Predictions of a model fitted to DFT for materials that may not exist (not first-principles results)

[ML-r²SCAN+rVV10] CuAu(101) on Al2O3(01−12) (corundum structure) (remark: this method failed a lab check): ideal work of separation = 1.0 J/m2
[ML-r²SCAN+rVV10] TiN(001) on ZrSi2(001) (C49 structure) (remark: this method failed a lab check): ideal work of separation = 1.6 J/m2
[ML-r²SCAN+rVV10] Pt (001) bonded to Ta-terminated TaN (10−11) (tungsten carbide structure) (remark: this method failed a lab check): ideal work of separation = 5.6 J/m2
[ML-r²SCAN+rVV10] In(101) on VSi2(0001) (C40 structure) (remark: this method failed a lab check): ideal work of separation = 1.7 J/m2
[ML-r²SCAN+rVV10] Fe(110) on WSi2(110) (molybdenum disilicide structure) (remark: this method failed a lab check): ideal work of separation = 4.6 J/m2
[ML-r²SCAN+rVV10] Y (0001) bonded to Pd2Si (11−21) (Fe2P structure) (remark: this method failed a lab check): ideal work of separation = 3.4 J/m2
[ML-r²SCAN+rVV10] V (110) bonded to CoSi2 (110) (fluorite structure) (remark: this method failed a lab check): ideal work of separation = 4.9 J/m2
[ML-r²SCAN+rVV10] Cr (110) bonded to HfGeO4 (112) (scheelite structure) (remark: this method failed a lab check): ideal work of separation = 2.6 J/m2
[ML-r²SCAN+rVV10] Ag (111) bonded to Si2N2O (010) (sinoite structure) (remark: this method failed a lab check): ideal work of separation = 1.2 J/m2
[ML-r²SCAN+rVV10] Mg (0001) bonded to Y-terminated YB2 (0001) (aluminium diboride structure) (remark: this method failed a lab check): ideal work of separation = 1.7 J/m2
[ML-r²SCAN+rVV10] NiAl (110) bonded to Ca-terminated CaTiO3 (010) (orthorhombic perovskite structure) (remark: this method failed a lab check): ideal work of separation = 1.1 J/m2
[ML-r²SCAN+rVV10] AgMg (110) bonded to O-terminated PtCoO2 (0001) (delafossite structure) (remark: this method failed a lab check): ideal work of separation = 3.3 J/m2